Approximate values: calculated results with some random noise added.

Estimated 3D migration energy barrier E_m for migration of the In_Ga–V_Ga pair in GaSb (triply negative) (approximate r2SCAN): about 2.10 eV.
The approximate r2SCAN result for the 3D migration energy barrier E_m of Zr migration by the interstitial mechanism in MgO (Fm-3m, rock-salt, charge +2, unpaired electrons: 2) (remark: In r2SCAN a form with the displaced host atom further from the guest, or the host further rearranged, lies up to 0.6 eV below the lowest compact form; If the spin changes on the way, to 0 unpaired electrons, the barrier in r2SCAN could be as low as 0.55 eV; If the spin changes on the way, to 0 unpaired electrons, the barrier in HSE06 could be as low as 0.45 eV) is 0.9 eV.
Based on approximate HSE06, the migration barrier in the (0 0 1) plane for arsenic diffusing interstitially in La2O3 (P-3m1, hexagonal, triply positive) (remark: The lowest form's or the saddle's largest moves, in the smaller cell and then in HSE06, add up to over 0.8 Å, so HSE06's value is less sure) is estimated at about 1.83 eV.
Applied to nitrogen diffusing interstitially in CaF2 (Fm-3m, fluorite-type, singly positive, unpaired electrons: 2), approximate HSE06 gives the 3D migration energy barrier E_m as about 0.48 eV.
The entry for copper diffusing interstitially in La2O3 (P-3m1, hexagonal, doubly positive, unpaired electrons: 1) (remark: The lowest form's or the saddle's largest moves, in the smaller cell and then in HSE06, add up to over 0.8 Å, so HSE06's value is less sure) records the approximate HSE06 migration barrier in the (0 0 1) plane as 0.2 eV.
Within approximate HSE06, the 3D migration energy barrier E_m for migration of the Si_Y–V_Y pair in Y2O3 (Ia-3, bixbyite, doubly negative) comes to 3.0 eV.
We report the approximate HSE06 3D migration energy barrier E_m for migration of the Ge_Ga–V_Ga pair in GaP (doubly negative) as about 2.6 eV.
With approximate r2SCAN, the migration barrier E_m in the [0 0 1] direction for migration of the F_O–V_O pair in GeO2 (P4_2/mnm, rutile, triply positive) (remark: The guest and the vacancy have formal charges of one sign, so they may repel, and be kept together only by the definition) is about 1.63 eV.
Going by approximate HSE06, the migration barrier E_m in the [0 0 1] direction for iron diffusing interstitially in ZrSiO4 (I4_1/amd, zircon-type, triply positive, unpaired electrons: 5) should be about 0.6 eV.
For reference, the approximate r2SCAN migration barrier in the (-1 0 2) plane for indium diffusing interstitially in ZrO2 (P2_1/c, monoclinic, triply positive) is 2.30 eV.
If you need the 3D migration energy barrier E_m for silver diffusing interstitially in Si (singly positive), approximate r2SCAN gives about 0.6 eV.
In this work, the migration barrier in the (0 0 1) plane for Cr migration by the interstitial mechanism in BN (P63/mmc, hexagonal, charge +1, unpaired electrons: 5) at the approximate HSE06 level is 0.34 eV.
The approximate HSE06 prediction for the 3D migration energy barrier E_m of migration of the Ga_In–V_In pair in InP (triply negative) is 2.7 eV.
The approximate r2SCAN prediction for the 3D migration energy barrier E_m of Ge migration by the interstitial mechanism in ZnSe (F-43m, zinc-blende, charge +2) is 1.3 eV.
